Machine-learning estimates, not calculations

P6/mmm LaGa2(10-11) on Fm-3m TaC(100) by estimated r²SCAN+rVV10 → work of separation 1.55 J/m²
Fe₃Al(111)/TaB₂(0001) by estimated r²SCAN+rVV10 → work of separation 4.23 J/m²
Cr(110)/Cr₂AlC(10-10) by estimated r²SCAN+rVV10 → work of separation 4.01 J/m²
Ta₂Ni(110)/TeO₂(101) by estimated r²SCAN+rVV10 (remark: this method failed a lab check: work of separation) → work of separation 4.93 J/m²
Cmmm BiTi8O7(010) on P-3m1 La2O3(0001) by estimated r²SCAN+rVV10 (remark: this method failed a lab check: work of separation) → work of separation 1.41 J/m²
P6/mmm SrAg5(0001) on Pnma NdGaO3(110) by estimated r²SCAN+rVV10 (remark: this method failed a lab check: work of separation) → work of separation 1.18 J/m²
TaTe₄(110)/TbMg(110) by estimated r²SCAN+rVV10 → work of separation 1.73 J/m²
Pt₃Si(110)/KO(111) by estimated r²SCAN+rVV10 (remark: this method failed a lab check: work of separation) → work of separation 0.73 J/m²
Cmcm CaTi2O4(001) on P4/nmm Ta2Se(001) by estimated r²SCAN+rVV10 → work of separation 0.99 J/m²
V₈N(100)/ZnSnAs₂(110) by estimated r²SCAN+rVV10 (remark: this method failed a lab check: work of separation) → work of separation 3.17 J/m²
Immm CsO(011) on Fd-3m Si(100) by estimated r²SCAN+rVV10 → work of separation 0.38 J/m²
P4/mmm TiAl(110) on I4/mmm Sr4P2O(101) by estimated r²SCAN+rVV10 (remark: this method failed a lab check: work of separation) → work of separation 1.18 J/m²
ZrGe(110)/NdPdBi(110) by estimated r²SCAN+rVV10 (remark: this method failed a lab check: work of separation) → work of separation 1.77 J/m²
Na(110) on a LaGaO₃(010) (orthorhombic perovskite type) substrate by estimated r²SCAN+rVV10 (remark: this method failed a lab check: a work of adhesion's change between two substrates) → work of separation 2.25 J/m²
Ir₂P(100)/RuAl(100) by estimated r²SCAN+rVV10 → work of separation 5.43 J/m²
Cu₃Au(111) on a NbB(111) (CrB type) substrate by estimated r²SCAN+rVV10 (remark: this method has passed no lab check, and failed one on pairs that react) → work of separation 3.34 J/m²